Cd2SeTe(110) contacted by Zr2Cu was studied in ML-r2SCAN, where its interface energy equals -0.32 J/m². Within ML-r2SCAN, Au2Ga on β-Ga2O3(010) is found to have an interface energy of 0.99 J/m². Within ML-r2SCAN, TiS on SiGe(001) is found to have an interface energy of 1.18 J/m². BP(001) contacted by PdCoO2 was studied in ML-r2SCAN, where its interface energy equals -1.92 J/m². Within ML-r2SCAN, AlGaN2(000-1) contacted by ZrCu5 is found to have an interface energy of 0.67 J/m². Lu5Si3 on BP(001) was studied in ML-r2SCAN, where its interface energy equals 0.70 J/m². GaN(10-10) contacted by Tm was studied in ML-r2SCAN, where its interface energy equals -3.33 J/m². Within ML-r2SCAN, CdS(000-1) contacted by ZrSi is found to have an interface energy of -0.50 J/m². Within ML-r2SCAN, NiGa on Si(111) is found to have an interface energy of 0.38 J/m². Within ML-r2SCAN, AlGaSb2(001) contacted by VPt2 is found to have an interface energy of 0.10 J/m². Within ML-r2SCAN, HfN on AlGaN2(0001) is found to have an interface energy of 0.10 J/m². PtGe on GaN(0001) was studied in ML-r2SCAN, where its interface energy equals 1.34 J/m². Within ML-r2SCAN, diamond(001) contacted by LuB2 is found to have an interface energy of 3.91 J/m². Gd3Si5 on GaP(001) was studied in ML-r2SCAN, where its interface energy equals -0.07 J/m². Within ML-r2SCAN, AlGaN2(000-1) contacted by Fe3Si is found to have an interface energy of 2.44 J/m². YSb on Si(111) was studied in ML-r2SCAN, where its interface energy equals 0.69 J/m². Within ML-r2SCAN, ReB2 on diamond(111) is found to have an interface energy of 4.34 J/m². Within ML-r2SCAN, In on InAlAs2(110) is found to have an interface energy of 0.35 J/m². MgIn on InAlP2(001) was studied in ML-r2SCAN, where its interface energy equals 0.16 J/m². Si(001) contacted by ScIn3, with Au segregation was studied in ML-r2SCAN, where its interface energy equals 0.57 J/m². Within ML-r2SCAN, c-BN(110) contacted by RhSn2 is found to have an interface energy of 3.67 J/m². Within ML-r2SCAN, RhGe on AlN(0001) is found to have an interface energy of 2.20 J/m². Within ML-r2SCAN, Si(111) contacted by ErAu, with Er segregation is found to have an interface energy of -0.05 J/m². Within ML-r2SCAN, 6H-SiC(0001) contacted by PdSn is found to have an interface energy of 1.67 J/m². CrSi on Si(001) was studied in ML-r2SCAN, where its interface energy equals 1.77 J/m². O-terminated diamond(001) contacted by Zr2Cu was studied in ML-r2SCAN, where its interface energy equals -5.80 J/m². Within ML-r2SCAN, diamond(110) contacted by ScGa is found to have an interface energy of 3.09 J/m². Within ML-r2SCAN, GaN(0001) contacted by ErAu is found to have an interface energy of 0.61 J/m². 6H-SiC(0001) contacted by V3Si was studied in ML-r2SCAN, where its interface energy equals 2.06 J/m². CdZnTe2(110) contacted by Ta2AlC was studied in ML-r2SCAN, where its interface energy equals 0.90 J/m². GaAs(001) contacted by FeCo2Ga was studied in ML-r2SCAN, where its interface energy equals 2.04 J/m². Within ML-r2SCAN, Si(110) contacted by VNi2Ga, with Pt segregation is found to have an interface energy of -0.32 J/m².